Machine-learning estimates for materials that may not exist (not first-principles results):

[ML-r2SCAN+rVV10] 1L-WSi2N4/TiTe2 interface: ideal work of separation (unrelaxed) = 0.28 J m⁻²
[ML-r2SCAN+rVV10] 1L-Bi2Te3/Bi(01-12) interface: ideal work of separation (unrelaxed) = 0.35 J m⁻²
[ML-r2SCAN+rVV10] monolayer Sb2Te3 on Co(10-10): ideal work of separation (unrelaxed) = 2.26 J m⁻²
[ML-r2SCAN+rVV10] 1L-HfSe2/TiN(100) interface: ideal work of separation (unrelaxed) = 0.90 J m⁻²
[ML-r2SCAN+rVV10] 1L-GaSe/NiSi2(110) interface: ideal work of separation (unrelaxed) = 0.33 J m⁻²
[ML-r2SCAN+rVV10] 1L-GeSe/Ir(100) interface: ideal work of separation (unrelaxed) = 3.39 J m⁻²
[ML-r2SCAN+rVV10] monolayer SnS on AuIn2(111): ideal work of separation (unrelaxed) = 0.59 J m⁻²
[ML-r2SCAN+rVV10] 1L-ZrSe3/MoSi2(110) interface: ideal work of separation (unrelaxed) = 1.48 J m⁻²